Surrogate-model predictions

Within estimated r2SCAN+rVV10, P63/mmc Tl(10-10) on Im-3m Li(110) is found to have a W_sep of 1.18 J m-2.

hexagonal Ta2AlC(0001) covered by hexagonal terbium(0001) was studied in estimated r2SCAN+rVV10, where its W_sep equals 3.59 J m-2.

Within estimated r2SCAN+rVV10, Imma BaPbO3(121) on Pnma LaYO3(100) is found to have a W_sep of 2.14 J m-2.

Within estimated r2SCAN+rVV10, Pnnm InS(100) on I-42m Ag2ZnSnS4(001) is found to have a W_sep of 0.33 J m-2.

Within estimated r2SCAN+rVV10, cubic zirconium dodecaboride (110) covered by cubic copper(100) is found to have a W_sep of 3.7 J m-2.

Within estimated r2SCAN+rVV10, trigonal AgScSe2(10-12) covered by monoclinic CaGa4O7(100) is found to have a W_sep of 1.16 J m-2.

Pnma HfSi(210) on Im-3m Mo(100) was studied in estimated r2SCAN+rVV10, where its W_sep equals 3.93 J m-2.

hexagonal YCu5(0001) covered by cubic lithium(111) was studied in estimated r2SCAN+rVV10, where its W_sep equals 2.3 J m-2.